These calculated values have been blurred a little, so none is exact

approximate HSE06 hybrid DFT gives S_i diffusion in α-quartz SiO2 in P3221, no. 154 (neutral charge state) a migration barrier (along [0 0 1]) of 1.37 eV.
approximate r2SCAN meta-GGA gives In_i diffusion in rutile SnO2 in P42/mnm, no. 136 (3+ charge state) a migration barrier (along [0 0 1]) of 0.63 eV.
approximate r2SCAN meta-GGA gives the Mn–vacancy pair moving on the Ni sublattice in orthorhombic NiSi in Pnma, no. 62 a migration barrier (in all three dimensions) of 2.28 eV.
approximate r2SCAN meta-GGA gives In_i diffusion in zinc-blende ZnTe in F-43m, no. 216 (3+ charge state) (remark: In r2SCAN a form with the displaced host atom further from the guest, or the host further rearranged, lies up to 0.9 eV below the lowest compact form) a migration barrier (in all three dimensions) of 0.47 eV.
approximate r2SCAN meta-GGA predicts that Pt migration by the interstitial mechanism in Ga2O3 in C2/m (β-phase, charge 0) has a migration barrier (along [0 1 0]) of 0.89 eV.
approximate r2SCAN meta-GGA predicts that Ag_i diffusion in orthorhombic YF3 in Pnma, no. 62 (1+ charge state) has a migration barrier (along [0 1 0]) of 0.51 eV.
approximate HSE06 hybrid DFT predicts that Be_i diffusion in wurtzite ZnO in P63mc, no. 186 (2+ charge state) has a migration barrier (within the (0 0 1) plane) of 0.5 eV.
approximate HSE06 hybrid DFT predicts that the Sc–vacancy pair moving on the Zn sublattice in zinc-blende ZnS in F-43m, no. 216 (1- charge state) has a migration barrier (in all three dimensions) of 1.75 eV.
approximate r2SCAN meta-GGA gives Sn_i diffusion in rhombohedral YOF in R-3m, no. 166 (neutral charge state) (remark: The r2SCAN search in the smaller supercell gave a path whose top lies 0.5 eV above this path's highest saddle in that same cell; In r2SCAN another form that isn't compact lies up to 0.6 eV below the one that the barrier counts from; In r2SCAN the search met a form with two or more host atoms on other elements' sites, 2.4 eV under the path's top; The lowest form's or the saddle's largest moves, in the smaller cell and then in HSE06, add up to over 0.8 Å, so HSE06's value is less sure) a migration barrier (within the (0 0 1) plane) of 0.93 eV.
approximate r2SCAN meta-GGA predicts that Ru_i diffusion in zinc-blende GaAs in F-43m, no. 216 (2+ charge state) (remark: At the highest saddle the closed shell isn't the lowest electronic state; If the spin changes on the way, to 2 unpaired electrons, the barrier in r2SCAN in the smaller cell could be as low as 1.29 eV; If the spin changes on the way, to 4 unpaired electrons, the barrier in r2SCAN in the smaller cell could be as low as 1.36 eV) has a migration barrier (in all three dimensions) of 0.67 eV.
approximate r2SCAN meta-GGA predicts that B migration by the interstitial mechanism in Ti in P63/mmc (hcp) has a migration barrier (within the (0 0 1) plane) of 0.84 eV.
approximate r2SCAN meta-GGA gives Ag migration by the vacancy mechanism in Ta in Im-3m (bcc, on Ta's site, paired with a vacancy of Ta) a migration barrier (in all three dimensions) of 1.31 eV.